Estimated by a model fitted to DFT

* litharge-type SnO, P_O-Sc_Sn pair: surrogate HSE06 binding energy (positive if they attract) (P_O(-1) + Sc_Sn(+1) → P_O–Sc_Sn(0)) 0.54 eV
* BN in P63/mmc, Pt migration by the interstitial mechanism, hexagonal, charge +1: ML-estimated r2SCAN diffusion barrier 0.35 eV
* rutile GeO2 in P42/mnm, complex of La at a Ge site and Mn on the Ge site: ML-predicted HSE06 (remark: shallow levels aren't counted) thermodynamic +2/+1 level above the valence band 0.18 eV
* β-Si3N4, antimony replacing a silicon atom paired with an oxygen atom at an interstitial site: ML-predicted HSE06 binding energy when E_F lies at the valence band's top -0.03 eV
* Al2O3 in R-3c, Ru migration by the interstitial mechanism, corundum, charge 0: estimated r2SCAN diffusion barrier 2.16 eV
* baddeleyite-type HfO2, substitutional Y impurity at the Hf site complexed with the vanadium interstitial: ML-predicted HSE06 (remark: shallow levels aren't counted) transition level above valence band (0/-1) 4.24 eV
* cubic GaAs, complex of Cl replacing an As atom and Ga substituting for As: ML-estimated HSE06 (remark: shallow levels aren't counted) transition level above valence band (+1/0) 0.24 eV
* zinc-blende GaP, Cd-on-Ga substitution in the first coordination shell of an interstitial Li atom: ML-estimated HSE06 charge-neutral pair binding energy 2.76 eV
* 4H-SiC, C-site Hf with an adjacent C vacancy in the 0 charge state: ML-r2SCAN migration barrier 5.06 eV
* MoS2 in P63/mmc, Ta interstitial with charge +2, bulk 2H: surrogate r2SCAN migration barrier 1.53 eV
* rock-salt MgO, N on O's site next to interstitial Ni: ML-estimated HSE06 binding energy (positive if they attract) (N_O(+1) + Ni_i(+2) → N_O–Ni_i(+3)) 0.26 eV
* wurtzite BeO in P63mc, N on O's site next to interstitial H: ML-estimated HSE06 (remark: shallow levels aren't counted) transition level above valence band (+1/0) 0.56 eV
* bixbyite In2O3, P on O's site next to Si on In's site: surrogate HSE06 (remark: shallow levels aren't counted) transition level for +2/0 relative to the VBM 2.04 eV
* zircon, ZrSiO4, Ge on Zr's site next to Mn on Si's site: estimated HSE06 (remark: shallow levels aren't counted) transition level above valence band (+3/+2) 0.04 eV
* rutile SnO2, interstitially diffusing Co in charge state +1: ML-predicted r2SCAN migration barrier 0.5 eV
* bixbyite Sc2O3, complex of a single Cd atom replacing Sc and an extra Mn atom between lattice sites at nearest-neighbour separation: estimated HSE06 neutral-state association energy 3.49 eV